Machine-learning estimates, not calculations

ZB GaAs, nearest-neighbor pair of an extra, interstitial N atom and Fe on the Ga site by ML-estimated HSE06 -> binding energy of the complex formed via Fe_Ga(-1) + N_i(0) → Fe_Ga–N_i(-1) 0.48 eV
quartz-type GeO2, nearest-neighbor pair of interstitial hydrogen and interstitial carbon by estimated HSE06 -> binding energy evaluated at mid-gap 0.5 eV
InGaZnO4 (space group P2/m), interstitial K atom paired with Al on the Zn sublattice at nearest-neighbour distance, an ordered alloy by surrogate HSE06 -> binding energy (positive if they attract) (between neutral defects) -0.37 eV
corundum (Al2O3), complex of a Ca_Al substitution and substitutional Re on the Al sublattice by ML-estimated HSE06 (remark: shallow levels aren't counted) -> transition level below conduction band (+1/0) 4.74 eV
α-quartz SiO2, substitutional P on the Si sublattice next to a Na interstitial by ML-estimated HSE06 -> reaction energy gain for P_Si(-1) + Na_i(+1) → P_Si–Na_i(0) 1.98 eV
Hf0.5Zr0.5O2 in hafnia's polar orthorhombic form, with Hf and Zr in alternate (001) planes, Ti-on-Hf substitution adjacent to Lu occupying one Zr site by ML-HSE06 -> energy released by the reaction Lu_Zr(-1) + Ti_Hf(-1) → Lu_Zr–Ti_Hf(-2) -0.08 eV
polar orthorhombic HfO2, Na substituting for Hf paired with a Hf vacancy by estimated HSE06 -> binding energy at E_F = the conduction band's bottom -1.31 eV
zircon-type HfSiO4, Se on O's site next to Ta on Hf's site by ML-predicted HSE06 (remark: shallow levels aren't counted) -> E(+2/+1) − E_VBM 1.1 eV